To the reader: each result here is what a machine-learned model estimates the named functional would give, not a calculation or measurement. Some random noise has been added.

The ML-hybrid DFT (HSE06) data give the neutral-interstitial binding energy for interstitial Li bound to a dopant-vacancy complex of composition Sb2V in Si as 1.58 eV.
Within ML-r2SCAN+rVV10, the relaxed work of separation (cost per unit area of detaching the film, with the impurity on the more favourable face) for the Ir(111)/MoB2(01-12) stack with 1.3e15 atoms/cm² of F between the layers (remark: this method has passed no lab check, and failed one on pairs that react) comes to 0.5 J/m².
The pair binding energy (neutral pair from neutral constituents, isolated defects minus complex) that ML-hybrid DFT (HSE06) assigns to a substitutional Sn atom neighboring a substitutional P atom in diamond-cubic Ge (Fd-3m) is 0.4 eV.
Estimated relaxed separation energy per unit area for Sn(100) in contact with ZrN(001) across an interface containing 1.4e15 H atoms per square centimetre (remark: this method has passed no lab check, and failed one on pairs that react) (ML-r2SCAN+rVV10): about 0.94 J/m².
For a vacancy of B next to interstitial Ag in cubic BAs (F-43m), the pairing energy (energy released on pairing) for neutral pair from neutral constituents at the ML-hybrid DFT (HSE06) level of theory is 4.7 eV.
For the (Co_Ge + Fe_Si) complex in zinc-blende Si0.5Ge0.5 (an ordered alloy), the complex binding energy for neutral pair from neutral constituents (energy cost of separating the pair) expected from ML-hybrid DFT (HSE06) is 0.53 eV.
For reference, the ML-hybrid DFT (HSE06) binding energy (neutral pair from neutral constituents, > 0 is attractive) for H at the As position neighboring Sc in an interstitial position in GaAs is 2.0 eV.
At the ML-r2SCAN+rVV10 level, the work of separation (relaxed separated slabs minus the joined interface, per unit area, with the impurity on its preferred side) for the Ni(001)/SrO-terminated SrTiO3(001) boundary decorated with 1.1e15 S atoms per square centimetre (remark: this method failed a lab check: a work of adhesion's change between two substrates) is 0.79 J/m².
